Machine-learning estimates for possibly hypothetical materials:

We ran ML-r2SCAN on the neutral scandium vacancy in O14Sc2SiY5 (space group P-42c, No. 112) (Sc-rich) and found that its formation energy E_f is 12.36 eV.
When cubic CuI(100) deposited on LiI(110), lattice match 2 is calculated with ML-r²SCAN+rVV10 with HSE06 band edges, the valence band step from LiI to CuI is 1.50 eV.
When the (100) surface of CaGa6In6 (space group Immm) is calculated with ML-r2SCAN, the E_vac − EF is 4.02 eV.
When In0.0625Al0.9375As0.5P0.5/Si0.46875Ge0.53125 on GaAs(110) is calculated with ML-HSE06 + spin-orbit coupling (remark: this method failed a lab check), the conduction band step from In0.0625Al0.9375As0.5P0.5 to Si0.46875Ge0.53125 is -0.05 eV.
When the Ag2Au4Ga (1 0 0) surface (space group Cmmm, No. 65) is calculated with ML-PBEsol, the surface energy per unit area is 0.95 J m-2.
We ran ML-r²SCAN+rVV10 on Zr0.52Ti0.48O2 glass (remark: a learned potential made the glass) and found that its dens. is 4.80 g/cc.
When CsSb(PO4)2 (space group Ama2) is calculated with ML-r2SCAN (remark: without LO-TO splitting), the highest phonon wavenumber at q = 0 (without LO–TO splitting) is 1247 cm-1.
When amorphous As38S10Si4Se37Te11 is calculated with ML-r²SCAN+D3 (remark: a learned potential made the glass), the form. energy is -0.05 eV atom⁻¹.
When Al5GaLi4O17Se3 (space group C2/c, No. 15) is calculated with ML-r2SCAN, the elastic shear modulus is 58 GPa.
When a SiGe (25% Ge)/SiGe (31.25% Ge) heterostructure, pseudomorphic on Ge(001) is calculated with ML-HSE06 + spin-orbit coupling (remark: this method failed a lab check), the valence band step from Si0.6875Ge0.3125 to Si0.75Ge0.25 is -0.03 eV.
We ran ML-r2SCAN on O12P4RbSm (space group C2/c, No. 15) (at 300 K) and found that its κL (isotopically pure) is 1.29 W/m-K.
When the AlGeO10Ru2Sr2 (1 0 1) surface (space group Pc, No. 7) is calculated with ML-r²SCAN+U+rVV10, the ionization potential is 5.22 eV.
When C16H15NOS (space group P1, No. 1) is calculated with ML-r²SCAN+rVV10, the elastic shear modulus is 4.79 GPa.
When an YScO3/NaSbO3 heterostructure, pseudomorphic on SrHfO3(001) is calculated with an ML model of a dielectric-dependent hybrid + spin-orbit coupling (remark: this method failed a lab check), the conduction band step from YScO3 to NaSbO3 is -4.04 eV.
We ran ML-r2SCAN on ZrO2 covered by V3W (remark: a learned potential made the glass; this method failed a lab check) and found that its Φm,eff is 3.94 eV.
We ran ML-HSE06 + spin-orbit coupling on a Ge/Si0.1875Ge0.6875Sn0.125 heterostructure, pseudomorphic on Si0.53125Ge0.46875(001) (remark: this method failed a lab check) and found that its conduction band step from Ge to Si0.1875Ge0.6875Sn0.125 is -0.14 eV.